Surrogate-model predictions

We ran ML-predicted r²SCAN+rVV10 on B2 HoMg (100) with a TiSi2 (111) (Fddd) overlayer and found that its W_sep is 2.97 J/m^2.
When monoclinic CuAl (10-1) with an AlB2-type ThNi2 (10-10) overlayer is calculated with ML-predicted r²SCAN+rVV10, the W_sep is 4.22 J/m^2.